These calculated values have been blurred a little, so none is exact.

Entry for C_{O}–V_{O} in ordered Hf0.5Zr0.5O2 (Pc, ordered alloy): approximate r2SCAN transition level above valence band (+3/+2) = 1.66 eV.
Entry for F_{O}–Ti_{Mg} in MgO: approximate r2SCAN transition level above valence band (+3/+2) = about 1.57 eV.
Using approximate PBE0, we find that the transition level above valence band (+2/0) for Si_{Hf}–V_{O} in m-HfO2 is 4.56 eV.
Within the approximate r2SCAN approximation, the transition level above valence band (0/-2) for Al_{Hf}–H_{i} in monoclinic HfO2 (P2_1/c) takes the value about 3.6 eV.
The predicted transition level above valence band (+2/0) for F on O's site next to Sn on In's site in InGaZnO4 (P2/m, an ordered alloy) (remark: at or just beyond a band edge in HSE06), using approximate r2SCAN, is about 1.99 eV.
Entry for N_{O}–Si_{Hf} in o-HfO2 (Pca2_1): approximate PBE0 transition level above valence band (+1/-1) = about 2.84 eV.
Modelling O_{N}–V_{Ga} in GaN with approximate r2SCAN, one finds that the transition level above valence band (+1/0) is about 0.7 eV.
In the approximate PBE0 description of Be_{Al}–Zn_{Al} in AlN, the transition level above valence band (0/-1) is about 1.1 eV.
Question: For In on Hf's site next to interstitial Li in monoclinic HfO2 (P21/c) (remark: some electrons of In_Hf–Li_i(-2) may be the host's own), what is the transition level above valence band (0/-2) in approximate r2SCAN? Answer: about 5.1 eV.
This section concerns Al_{Zr}–Ti_{Hf} in ordered Hf0.5Zr0.5O2 (Pc, ordered alloy), whose transition level above valence band (-1/-2) in approximate HSE06 is about 3.82 eV.
Modelling O_{C}–Sc_{Si} in 4H-CSi (P6_3mc) with approximate HSE06, one finds that the transition level above valence band (0/-1) is 2.13 eV.
When P_{Si}–V_{Si} in 4H-CSi (remark: P_Si–v_Si can rearrange into a lower defect) is treated with approximate r2SCAN, the transition level above valence band (-1/-2) is 2.07 eV.
System: Ba on Hf's site next to Y on Hf's site in monoclinic HfO2 (P21/c) (remark: Ba_Hf–Y_Hf(0) has rearranged away from the named sites; the host may rearrange around Ba_Hf–Y_Hf(0); Ba_Hf–Y_Hf(-1) has rearranged away from the named sites; the host may rearrange around Ba_Hf–Y_Hf(-1)); functional: approximate r2SCAN; transition level above valence band (0/-1): about 0.36 eV.
Using approximate PBE0, we find that the transition level above valence band (+2/0) for O_{N}–S_{N} in AlN is about 4.82 eV.
